A fitted model's guesses for materials that may not exist (not calculations).

Compound & Space group & Theory & Remark & Result \\
\hline
TaNi3/c-BN (110) interface & - & ML-r²SCAN & - & energy per unit interface area 3.89 J m⁻² \\
La3Sc2SnTe10 & P-3m1 & ML-r²SCAN+rVV10 & - & rigidity modulus 16.4 GPa \\
tetragonal NiSr5Zn4 & #123 & ML-r²SCAN & - & incompressibility 30.0 GPa \\
I4/mcm Zr2Ni(101) on C2/m CuNbO3(110) & - & ML-r²SCAN+rVV10 & this method failed a lab check & interfacial work of separation 3.47 J m⁻² \\
CaAg/Si (110) interface & - & ML-r²SCAN with HSE06 band edges & this method failed a lab check & Schottky barrier to the conduction band 0.51 eV \\
monoclinic CsK4GeO4(NH2) & #5 & ML-r²SCAN & - & hole eff. mass 16.7 m_0 \\
MoNi3/O-terminated diamond (110) interface & - & ML-r²SCAN & - & energy per unit interface area 0.85 J m⁻² \\
orthorhombic RhReC4 & #25 & ML-r²SCAN & - & rigidity modulus 220 GPa \\
ScIr/Si (110) interface & - & ML-r²SCAN & - & energy per unit interface area 0.47 J m⁻² \\
Y4TiSi2Cl3O9F3 & P-1 & ML-r²SCAN & - & rigidity modulus 48.7 GPa \\
CuPtF6 & P-1 & ML-HSE06 & - & high-frequency relative permittivity 2.91 \\
monoclinic CaLa8Ir4 & #12 & ML-r²SCAN & - & E_f -0.61 eV per atom \\
tetragonal CaAgZnGa2 & #119 & ML-r²SCAN, quasi-harmonic to first order & - & mean linear thermal expansion coefficient at 300 K from r2SCAN 18.4 ppm/°C \\
TaTiCoAl & F-43m & ML-r²SCAN & - & hole eff. mass 0.99 m_0 \\
BaxCa1−xZrO3 (x = 0.5)/La0.5Bi0.5In0.5Y0.5O3 on a (001) KTaO3 substrate & - & an ML model of a dielectric-dependent hybrid+SOC & this method failed a lab check & conduction band offset of the second layer with respect to the first layer -0.08 eV \\
rhombohedral Rh36ZnGa23 & #146 & ML-r²SCAN & - & predicted energy band gap 0.00 eV \\